Estimates, from a fitted model

Columns: ML-estimated band gap [eV]; ML-estimated Debye temperature [K]; ML-estimated volume per atom [Å³]; ML-estimated modulus of rigidity [gigapascals]; ML-estimated Young modulus [GPa]
manganese thallium selenide (Mn3Tl2Se4) 1.50, 170, 25, 16, 40.6
potassium lanthanum bromide (K3LaBr6) 5.19, 150, 37, 6.7, 17.5
silver copper aluminum selenide (Ag0.98Cu0.02AlSe2) 2.61, 210, 24, 18, 49.1
Ba5In4Te4Se7 1.84, 170, 33, 16, 42.3
MgSiAsP 1.99, 370, 22, 32, 84
KMg2Cd6GaS10 2.77, 240, 24, 17, 47.3
K2Nd2Sn2N2O11 3.44, 400, 13.7, 46, 117
Cr1.94V0.06Se3 0.71, 280, 19.5, 36, 90